# Machine-learning estimates for materials that may not exist

Formula	Symmetry	Method	Estimated bandgap energy [eV]
SrCa2CoF8	P2/m	ML-DFT-HSE06	5.58
SrPd3Sn2	P6/mmm	ML-DFT-HSE06	0.00